# Output of a DFT surrogate for materials that may not exist

| compound | space group | case | functional | result |
|---|---|---|---|---|
| SrScAu2 | P4/mmm, no. 123 | (110)-oriented surface | ML-r²SCAN | E_vac − EF 2.91 eV |
| Sr6La4Zn3Ru2O20 | P1, no. 1 | - | ML-r²SCAN | mh* 4.2 m₀ |